Formula	Space group	Method	Remark	Result
(10-12)-oriented hexagonal Ca2 O12 Ra1 Y6 surface	P-6	ML-r2SCAN meta-GGA	-	IP 4.38 eV
Al₀.₁₈₇₅Ga₀.₈₁₂₅As₀.₅₆₂₅P₀.₄₃₇₅/Al₀.₅₆₂₅In₀.₄₃₇₅As interface, strained to GaP (110)	-	ML-HSE06 + spin-orbit coupling	this method failed a lab check	CBO (second layer − the first layer) -0.45 eV
rhombohedral C1 Nb2 O1	R-3m	ML-r2SCAN meta-GGA	-	shear modulus G 85 GPa
(010)-oriented orthorhombic Li1 O1 surface	Pmmn	ML-r2SCAN meta-GGA	-	hydrogen adsorption energy calculated with the r²SCAN functional -0.07 eV